Neural-network predictions for known or invented materials (not simulated directly)

1. SrRh2Zn3 (Cmcm): ML-r2SCAN universal anisotropy index A^U 2.00
2. orthorhombic Bi<sub>2</sub>CaO<sub>5</sub> (Pbca): ML-r2SCAN universal anisotropy index A^U 0.45
3. tetragonal AsCMgPa (P4/nmm): ML-r2SCAN universal anisotropy index A^U 0.39
4. M′-type NdO<sub>4</sub>Ta: ML-r2SCAN universal anisotropy index A^U 0.34